ML-DFT (r2SCAN) gives Sn$_{5}$Rh$_{3}$Hf$_{2}$ in #72 a predicted E$_{g}$^SOC of 0.00 eV.

ML-r2SCAN+D4 gives W$_{7}$TiSe$_{8}$S$_{8}$ in #156 a magnetic moment per atom of 0.001 μB/atom.

ML-DFT (r2SCAN) gives LaCa$_{2}$PbP$_{4}$ in #10 a bulk resistivity times mean free path along the axis where the product is largest of 78 ×10⁻¹⁶ Ω m².

ML-r2SCAN+U shifted to the HSE06 gap predicts that Cr$_{2}$SrF$_{6}$ in #12 has a direct-transition absorption onset at α = 10 × 10⁴ cm⁻¹ of 6.77 eV.